Estimates, from a fitted model

# ML-estimated shear modulus [GPa]; ML-estimated Debye temperature θ_D [kelvin]; ML-estimated polycrystalline bulk modulus [GPa]; ML-estimated formation energy [eV per atom]; ML-estimated melting point T_m [K]
HoAlB4 is 138 730 180 -0.57 2400
KLaTa2TeO9 is 45.8 340 75 -2.75 1700
Ga1.34Ni2N1.66 is 73 430 180 -0.27 1300
Cr2TiN is 135 630 220 -0.82 2100
Ca1.8Sr0.2Ge (Fm-3m) is 24.6 310 40 -0.68 1500
CaMgCdN2 is 67 470 100 -0.66 1500
Ti2AlO is 88 590 150 -1.62 2000
Hf4N is 80 270 150 -0.87 2400